A fitted model's guesses (not first-principles results):

Compound & Functional & Remark & Result \\
\hline
junction between CdSe and In$_{0.125}$Ga$_{0.875}$As$_{0.25}$Sb$_{0.75}$, pseudomorphic on GaSb(110) & ML-HSE06 + spin-orbit coupling & this method failed a lab check & VBO (CdSe relative to In$_{0.125}$Ga$_{0.875}$As$_{0.25}$Sb$_{0.75}$) -1.39 eV \\
junction between GaSb and In$_{0.8125}$Al$_{0.1875}$As$_{0.875}$Sb$_{0.125}$, pseudomorphic on InAs$_{0.4375}$P$_{0.5625}$(001) & ML-HSE06 + spin-orbit coupling & this method failed a lab check & VBO (GaSb relative to In$_{0.8125}$Al$_{0.1875}$As$_{0.875}$Sb$_{0.125}$) 0.63 eV \\
junction between GaAs and GaSb$_{0.625}$P$_{0.375}$, pseudomorphic on InP(001) & ML-HSE06 + spin-orbit coupling & this method failed a lab check & VBO (GaAs relative to GaP$_{0.375}$Sb$_{0.625}$) -0.21 eV \\
junction between In$_{0.4375}$Ga$_{0.5625}$As$_{0.9375}$Sb$_{0.0625}$ and MgSe, pseudomorphic on InP(110) & ML-HSE06 + spin-orbit coupling & this method failed a lab check & VBO (In$_{0.4375}$Ga$_{0.5625}$As$_{0.9375}$Sb$_{0.0625}$ relative to MgSe) 1.99 eV \\
junction between Ga$_{0.375}$Al$_{0.625}$As and Al$_{0.0625}$Ga$_{0.9375}$As$_{0.8125}$P$_{0.1875}$, pseudomorphic on Si$_{0.03125}$Ge$_{0.96875}$(001) & ML-HSE06 + spin-orbit coupling & this method failed a lab check & VBO (Al$_{0.625}$Ga$_{0.375}$As relative to Al$_{0.0625}$Ga$_{0.9375}$As$_{0.8125}$P$_{0.1875}$) -0.28 eV \\
In0.25Ga0.75As/Cd0.375Mg0.625S0.875Se0.125 on GaAs(001) & ML-HSE06 + spin-orbit coupling & this method failed a lab check & VBO (In$_{0.25}$Ga$_{0.75}$As relative to Cd$_{0.375}$Mg$_{0.625}$S$_{0.875}$Se$_{0.125}$) 1.95 eV \\
Al0.1875Ga0.8125As/Si on Si0.875Ge0.125(001) & ML-HSE06 + spin-orbit coupling & this method failed a lab check & VBO (Al$_{0.1875}$Ga$_{0.8125}$As relative to Si) 0.38 eV \\
junction between Al$_{0.1875}$Ga$_{0.8125}$As$_{0.0625}$Sb$_{0.9375}$ and Ga$_{0.625}$Al$_{0.375}$Sb, pseudomorphic on InP(001) & ML-HSE06 + spin-orbit coupling & this method failed a lab check & VBO (Al$_{0.1875}$Ga$_{0.8125}$As$_{0.0625}$Sb$_{0.9375}$ relative to Al$_{0.375}$Ga$_{0.625}$Sb) 0.04 eV \\
In0.375Al0.0625Ga0.5625As/In0.125Al0.8125Ga0.0625As0.625Sb0.375 on In0.25Al0.75Sb(001) & ML-HSE06 + spin-orbit coupling & this method failed a lab check & VBO (In$_{0.375}$Al$_{0.0625}$Ga$_{0.5625}$As relative to In$_{0.125}$Al$_{0.8125}$Ga$_{0.0625}$As$_{0.625}$Sb$_{0.375}$) 0.15 eV \\
junction between AlSb$_{0.6875}$As$_{0.3125}$ and Al$_{0.25}$In$_{0.75}$As, pseudomorphic on GaSb(001) & ML-HSE06 + spin-orbit coupling & this method failed a lab check & VBO (AlAs$_{0.3125}$Sb$_{0.6875}$ relative to In$_{0.75}$Al$_{0.25}$As) 0.15 eV \\
junction between In$_{0.125}$Al$_{0.125}$Ga$_{0.75}$As and Al$_{0.75}$In$_{0.25}$P, pseudomorphic on GaAs(001) & ML-HSE06 + spin-orbit coupling & this method failed a lab check & VBO (In$_{0.125}$Al$_{0.125}$Ga$_{0.75}$As relative to In$_{0.25}$Al$_{0.75}$P) 0.82 eV \\
In0.5625Ga0.4375As/In0.5625Al0.4375As on InAs0.9375P0.0625(110) & ML-HSE06 + spin-orbit coupling & this method failed a lab check & VBO (In$_{0.5625}$Ga$_{0.4375}$As relative to In$_{0.5625}$Al$_{0.4375}$As) 0.22 eV \\
junction between Sn$_{0.0625}$Si$_{0.9375}$ and Ge$_{0.71875}$Si$_{0.28125}$, pseudomorphic on GaAs(001) & ML-HSE06 + spin-orbit coupling & this method failed a lab check & VBO (Si$_{0.9375}$Sn$_{0.0625}$ relative to Si$_{0.28125}$Ge$_{0.71875}$) -0.30 eV \\
junction between In$_{0.375}$Al$_{0.1875}$Ga$_{0.4375}$As and InP, pseudomorphic on In$_{0.125}$Ga$_{0.875}$As(001) & ML-HSE06 + spin-orbit coupling & this method failed a lab check & VBO (In$_{0.375}$Al$_{0.1875}$Ga$_{0.4375}$As relative to InP) 0.33 eV \\
In0.5Al0.25Ga0.25Sb/InSb on CdTe(110) & ML-HSE06 + spin-orbit coupling & this method failed a lab check & VBO (In$_{0.5}$Al$_{0.25}$Ga$_{0.25}$Sb relative to InSb) -0.10 eV \\
GaAs/In0.6875Al0.3125P on GaAs(110) & ML-HSE06 + spin-orbit coupling & this method failed a lab check & VBO (GaAs relative to In$_{0.6875}$Al$_{0.3125}$P) 0.51 eV \\